Estimates, from a fitted model

# ML-estimated Young's modulus [GPa]; ML-estimated total thermal conductivity [W/(m K)]; ML-estimated Hill shear modulus [GPa]; ML-estimated formation enthalpy [eV atom⁻¹]
intermetallic Fe₀.₃Mn₀.₇: 190, 10.9, 76, -0.05
intermetallic TaTiV: 110, 15.5, 40, -0.03
strontium tin nitride (SrSn₇N₁₀): 220, 12.2, 90, -0.14
Fe₁.₆Ge₂.₄N₀.₈₆ (I4/mcm): 200, 5.8, 80, -0.14
intermetallic NbZrAu: 160, 21.6, 56, -0.36
FeBiSO: 80, 2.09, 32, -0.85
titanium vanadium carbide (Ti₀.₁V₀.₉C): 460, 24.3, 200, -0.56
Co₂SbB₄: 270, 24.3, 110, -0.17
Ba2GaNbO6 (Fm-3m): 220, 3.73, 90, -3.01
intermetallic FeCuNi: 160, 93, 59, -0.01
intermetallic Nb₄.₁₂Co₈.₈₈: 290, 16.9, 100, -0.18
intermetallic SrMn₂.₁₇Ga₁.₈₃: 90, 3.41, 35, -0.29
NbC₀.₃Ge₀.₇: 250, 19.3, 100, -0.56
GdN2: 200, 8.1, 80, -1.03
intermetallic EuFe: 44, 4.00, 18, 0.01
Er5Si3.94Ga0.06: 130, 2.92, 52, -0.83
calcium erbium fluoride (Ca₂ErF₇): 100, 2.71, 41, -4.30
La2Fe3B7: 270, 8.0, 110, -0.48
PrMn2: 66, 3.48, 26, -0.04
intermetallic Fe₀.₉₇₁Co₀.₀₂₉: 200, 69, 79, 0.01
intermetallic Cu₀.₅Ir₀.₅ (Fm3̄m): 240, 51, 90, 0.09
YSi₂C₂: 220, 30.0, 90, -0.48
barium silicide (Ba₃Si): 18, 0.61, 7.3, -0.29
MgCdSe2: 43, 3.71, 16, -1.08